# Surrogate-model predictions for materials that may not exist

We ran ML-r2SCAN with HSE06 band edges on interstitial H in Sr3VN3 (Cmcm) (remark: further charges may be stable) and found that its transition level above valence band (+1/0) is 1.0 eV.
We ran ML-HSE06 on Sr on K's site in KCuP2Se5 (P21/c) (remark: further charges may be stable) and found that its transition level above valence band (+1/0) is 1.7 eV.
When the N(O) defect in triclinic Ac₂₅CoO₃₉ (No. 1) is calculated with ML-HSE06 (remark: further charges may be stable), the transition level above valence band (+1/0) is 1.0 eV.
When the Ni(Cu) defect in tetragonal AlCu₂InTe₄ (No. 121) is calculated with ML-HSE06 (remark: further charges may be stable), the transition level above valence band (+1/0) is 0.3 eV.